- Na<sub>3</sub>Ge<sub>2</sub>P<sub>4</sub>N<sub>9</sub> [P2/m, no. 10]: ML-r²SCAN stiffness matrix element C<sub>44</sub> 53.6 GPa
- Bi<sub>2</sub>S<sub>3</sub>(100) (Pnma) grown on CrO<sub>2</sub>(100) (P4<sub>2</sub>/mnm): ML-r²SCAN+rVV10 minimum distance across the interface d<sub>min</sub> 2.45 Å